# Approximate values from a learned model

When SiO$_{2}$-TiO$_{2}$-SrO glass (27 mol% TiO$_{2}$ and 7 mol% SrO, balance SiO$_{2}$) is calculated with an ML model of a learned potential, the volumetric mass density is 2.69 g/cm3.
We ran an ML model of a learned potential on amorphous Si90Mg6Sr4 oxide and found that its volumetric mass density is 2.30 g/cm3.
We ran an ML model of a learned potential on Se$_{37}$As$_{34}$S$_{17}$Si$_{12}$ glass and found that its volumetric mass density is 3.46 g/cm3.
When MgO-SiO$_{2}$-Ta$_{2}$O$_{5}$ glass (41 mol% SiO$_{2}$ and 2.6 mol% Ta$_{2}$O$_{5}$, balance MgO) is calculated with an ML model of a learned potential, the volumetric mass density is 3.09 g/cm3.
We ran an ML model of a learned potential on Si$_{0.78}$Ta$_{0.22}$O$_{1.31}$N$_{0.53}$ glass and found that its volumetric mass density is 3.75 g/cm3.
When Se$_{65}$As$_{35}$ glass is calculated with an ML model of a learned potential, the volumetric mass density is 4.23 g/cm3.
We ran an ML model of a learned potential on amorphous Si78Ta12Y10 oxide and found that its volumetric mass density is 3.05 g/cm3.
When Ta$_{2}$O$_{5}$-doped SiO$_{2}$ glass (13.6 mol% Ta$_{2}$O$_{5}$) is calculated with an ML model of a learned potential, the volumetric mass density is 3.36 g/cm3.
We ran an ML model of a learned potential on amorphous Ge31Ga18Se51 and found that its volumetric mass density is 4.70 g/cm3.
We ran an ML model of a learned potential on amorphous Mg52Sb32Al16 oxide and found that its volumetric mass density is 3.83 g/cm3.
We ran an ML model of a learned potential on La$_{2}$O$_{3}$-doped SiO$_{2}$ glass (19 mol% La$_{2}$O$_{3}$) and found that its volumetric mass density is 3.63 g/cm3.
We ran an ML model of a learned potential on SiO$_{2}$-Ta$_{2}$O$_{5}$-SrO glass (18.1 mol% SrO and 13 mol% Ta$_{2}$O$_{5}$, balance SiO$_{2}$) and found that its volumetric mass density is 3.87 g/cm3.
When MgO-SiO$_{2}$ glass (44 mol% SiO$_{2}$, balance MgO) is calculated with an ML model of a learned potential, the volumetric mass density is 2.68 g/cm3.
We ran an ML model of a learned potential on amorphous Si92Y8 oxynitride with 40% N and found that its volumetric mass density is 2.85 g/cm3.
When SiO$_{2}$-La$_{2}$O$_{3}$ glass (27.4 mol% La$_{2}$O$_{3}$, balance SiO$_{2}$) is calculated with an ML model of a learned potential, the volumetric mass density is 4.21 g/cm3.
When Te$_{91}$Sb$_{5}$As$_{4}$ glass is calculated with an ML model of a learned potential, the volumetric mass density is 5.92 g/cm3.
We ran an ML model of a learned potential on Se$_{61}$As$_{30}$Ge$_{5}$Te$_{4}$ glass and found that its volumetric mass density is 4.25 g/cm3.
When S$_{69}$Ge$_{19}$Sb$_{12}$ glass is calculated with an ML model of a learned potential, the volumetric mass density is 2.87 g/cm3.
We ran an ML model of a learned potential on Te$_{52}$Ge$_{36}$Se$_{6}$As$_{3}$Sn$_{3}$ glass and found that its volumetric mass density is 5.34 g/cm3.
When Se$_{65}$As$_{23}$Te$_{5}$Sb$_{4}$Si$_{3}$ glass is calculated with an ML model of a learned potential, the volumetric mass density is 4.33 g/cm3.
When Al$_{0.49}$Si$_{0.47}$Ca$_{0.04}$O$_{0.99}$N$_{0.49}$ glass is calculated with an ML model of a learned potential, the volumetric mass density is 2.82 g/cm3.
We ran an ML model of a learned potential on amorphous Ge49Ta42Mg9 oxide and found that its volumetric mass density is 4.99 g/cm3.
We ran an ML model of a learned potential on Y$_{2}$O$_{3}$/Al$_{2}$O$_{3}$-doped SiO$_{2}$ glass (14.8 mol% Y$_{2}$O$_{3}$ and 3.6 mol% Al$_{2}$O$_{3}$) and found that its volumetric mass density is 2.97 g/cm3.
We ran an ML model of a learned potential on S$_{66}$Pd$_{34}$ glass and found that its volumetric mass density is 3.54 g/cm3.